None of the values below was calculated or measured; each is a machine-learned estimate of what the named method would yield. Some random noise has been added.

This section concerns Tl(0001) on sinoite-type Si2N2O(110) with 13.9 S atoms per square nanometre between them (remark: this method failed its lab check), whose relaxed film-substrate work of separation in surrogate r2SCAN+rVV10 is 0.8 J/m².
The surrogate r2SCAN+rVV10 functional places the separation energy per unit area (after relaxation, impurity kept on the side that minimizes the energy) for Mg(0001)/calcium hexaboride-type LaB6(111) with F at 12.6 atoms per nm² between film and substrate (remark: this method has passed no lab check, and failed one on pairs that react) at 0.5 J/m².
For the Li(110)/rock salt-type HfC(110) interface after the addition of an amount of O equivalent to 1/4 ML (remark: this method has passed no lab check, and failed one on pairs that react), we find the surrogate r2SCAN+rVV10 work of separation to be 2.51 J/m².
For a system consisting of Pd(111) on Al-ended γ-LiAlO2-type LiAlO2(101) with C at a dose of 1.3e15 cm^-2 between them (remark: not checked against measurements), the surrogate r2SCAN relaxed work of separation is about 0.5 J/m².
Method: surrogate r2SCAN+rVV10; property: work of separation after relaxation; structure: the Pt(111)/orthorhombic perovskite-type LaInO3(001) stack with 1/2 ML of N between the layers (remark: this method failed a lab check: a work of adhesion's change between two substrates); value: about 0.5 J/m².
The surrogate r2SCAN number for the interfacial work of separation (both surfaces relaxed, impurity retained by the one that binds it more strongly) of an interface holding a sheet density of 9.2e14 Cl atoms per cm² between Al(111) and YB6(111) (calcium hexaboride structure) (remark: not checked against measurements) is 0.3 J/m².
In surrogate r2SCAN, the relaxed separation work associated with a film of Au(111) on BaWO4(001) (scheelite structure) with C at an areal density of 9.5 nm^-2 at the interface (remark: not checked against measurements) is 0.1 J/m².
In the surrogate r2SCAN+rVV10 description of the interface between Cu(111) and Pd2Si(0001) (Fe2P structure) containing O at a coverage of 0.50 ML (remark: this method has passed no lab check, and failed one on pairs that react), the relaxed separation work (lower of the values for leaving the impurity on the film or on the substrate) is 1.76 J/m².
What does surrogate r2SCAN give for the work of separation after relaxation of Fe(110) deposited over H at a dose of 4.4e14 cm^-2 on Pd-ended PdCoO2(0001) (delafossite structure) (remark: not checked against measurements)? about 3.8 J/m².
With surrogate r2SCAN+rVV10, the work of separation after relaxation for an interface holding Cl at an areal density of 9.3 nm^-2 between Co(0001) and rutile-type TiO2(101) (remark: this method failed a lab check: a work of adhesion's change between two substrates) is 0.39 J/m2.
Surrogate r2SCAN puts the relaxed work of separation (cost per unit area of detaching the film, with the impurity on the more favourable face) for a layer of Al(111) on a substrate of TiSi2(010) (C49 structure) with Cl impurities at 4.8e14 cm⁻² sandwiched between them (remark: not checked against measurements) at about 0.28 J/m².
The surrogate r2SCAN result for the relaxed separation work of the TiN(001)/Hf-ended orthorhombic perovskite-type SrHfO3(101) boundary decorated with an amount of O equivalent to 0.12 ML (remark: not checked against measurements) is 0.70 J/m2.
For Pt(001) in contact with rutile-type TiO2(100) across an interface containing Zr at a dose of 1.1e15 cm^-2 (remark: this method failed a lab check: a work of adhesion's change between two substrates), the work of separation (relaxed separated slabs minus the joined interface, per unit area, with the impurity on its preferred side) at the surrogate r2SCAN+rVV10 level of theory is 2.1 J/m².
The table lists the surrogate r2SCAN work of separation for CuAu(101)/SiC(11-20) (4H structure) with 6.5 atoms/nm² of Mn between film and substrate (remark: not checked against measurements) as 2.2 J/m2.
Going by surrogate r2SCAN, the relaxed work of adhesion for Cr(110) on N-ended Ti3AlN(001) (antiperovskite structure) with H at an areal density of 7.9 nm^-2 where the two meet (remark: not checked against measurements) should be about 3.1 J/m2.
What does surrogate r2SCAN+rVV10 give for the interfacial work of separation (both surfaces relaxed, impurity retained by the one that binds it more strongly) of the V(110)/X1 oxyorthosilicate-type La2SiO5(-101) stack with F at a coverage of 0.58 ML between the layers (remark: this method failed a lab check: a work of adhesion's change between two substrates)? 1.15 J/m2.
Next is Ba(110) deposited over 1.3e15 P atoms per square centimetre on Zr-ended ZrB2(0001) (aluminium diboride structure) (remark: this method has passed no lab check, and failed one on pairs that react), where surrogate r2SCAN+rVV10 puts the separation energy per unit area (after relaxation, impurity kept on the side that minimizes the energy) at 2.33 J/m².
Q: What is the surrogate r2SCAN+rVV10 separation energy per unit area (after relaxation, impurity kept on the side that minimizes the energy) for the Ag(111)/W5Si3-type Mo5Si3(101) stack with an amount of B equivalent to 0.67 ML between the layers (remark: this method has passed no lab check, and failed one on pairs that react)? A: 2.3 J/m2.
